Approximate values from a learned model (not first-principles results)

Ag$_2$CsPO$_4$ in I$\bar{4}$2m
functional: ML-r²SCAN+rVV10
conduction-band effective mass: 0.44 m_0

InCu$_3$ in P6$_3$/mmc
functional: ML-r²SCAN, quasi-harmonic to first order
average linear CTE at 300 K (r2SCAN): 18.4 ×10⁻⁶ K⁻¹

Ba3Al7Ag4 in Pmmm
functional: ML-r²SCAN
average linear thermal expansion coefficient at 300 K: 17.1 ×10⁻⁶ K⁻¹

magnesium tellurite (MgTeO$_3$) in P2$_1$/c
functional: ML-r²SCAN+U and HSE06
high-frequency dielectric constant: 3.47